All values below are estimates from a machine-learned model of what the named method would give, not calculations or measurements. Some random noise has been added.

Property: interfacial work of separation (both surfaces relaxed, impurity retained by the one that binds it more strongly); system: the Nb(110)/TiAl-ended antiperovskite-type Ti3AlC(111) junction incorporating 7.2 atoms/nm² of S (remark: this method has passed no lab check, and failed one on pairs that react); ML-estimated r2SCAN+rVV10 value: 2.68 J/m².
The ML-estimated r2SCAN functional places the work of separation (relaxed, with the impurity staying on whichever surface gives the lower energy) for Pd(001) on W-ended CuAl2-type W2B(001) with an amount of Cr equivalent to 0.33 ML where the two meet (remark: not checked against measurements) at 4.3 J/m².
Next is the TiN(001)-on-rock salt-type NaCl(001) interface carrying S at 9.0 atoms per nm² (remark: this method failed a lab check: a work of adhesion's change between two substrates), where ML-estimated r2SCAN+rVV10 puts the impurity-modified work of separation at 0.4 J/m².
Within ML-estimated r2SCAN, the separation energy per unit area (after relaxation, impurity kept on the side that minimizes the energy) for a film of Sn(100) on α-MoB-type MoB(110) with Cl impurities at 5.4e14 cm⁻² at the interface (remark: not checked against measurements) comes to about 0.27 J/m².
Going by ML-estimated r2SCAN+rVV10, the work of separation after relaxation for the Ga(010)-on-VN(110) (rock salt structure) interface carrying H at a coverage of 1.10 ML (remark: this method has passed no lab check, and failed one on pairs that react) should be 1.2 J/m2.
With ML-estimated r2SCAN+rVV10, the relaxed film-substrate work of separation for TiN(001) on YTaO4(010) (M′-fergusonite structure) with S at 8.7 atoms per nm² where the two meet (remark: this method failed a lab check: a work of adhesion's change between two substrates) is 0.4 J/m2.
In ML-estimated r2SCAN+rVV10, the film-substrate work of separation (including relaxation, with the impurity remaining on the surface where it is more stable) associated with Au(001) bonded to delafossite-type PtCoO2(01-12) with 1.20 ML of P in between (remark: this method has passed no lab check, and failed one on pairs that react) is 2.0 J/m2.
For NiAl(110)/Y-ended YB2(0001) (aluminium diboride structure) with B at 8.5 atoms per nm² between film and substrate (remark: this method has passed no lab check, and failed one on pairs that react), ML-estimated r2SCAN+rVV10 gives the relaxed separation energy per unit area as about 3.2 J/m².
For the Sr(001)/rock salt-type ZrC(001) interface with F at a coverage of 0.88 ML (remark: not checked against measurements), ML-estimated r2SCAN gives the impurity-modified work of separation as 1.27 J/m2.
The predicted relaxed work of separation (impurity left on the energetically preferred surface) for the interface between Ag(001) and RuB2(110) (ruthenium diboride structure) containing 3.8e14 atoms/cm² of C (remark: not checked against measurements), using ML-estimated r2SCAN, is 1.6 J/m².
If ML-estimated r2SCAN is used for Ru(0001) deposited over H at 3.2 atoms per nm² on B-ended ScB2(11-21) (aluminium diboride structure) (remark: not checked against measurements), the resulting work of separation (relaxed, with the impurity staying on whichever surface gives the lower energy) is about 3.53 J/m².
Modelling NiAl(110)/Hf-ended SrHfO3(101) (orthorhombic perovskite structure) with 1.4e15 atoms/cm² of C between film and substrate (remark: this method failed a lab check: a work of adhesion's change between two substrates) with ML-estimated r2SCAN+rVV10, one finds that the work of separation (relaxed separated slabs minus the joined interface, per unit area, with the impurity on its preferred side) is 0.46 J/m2.
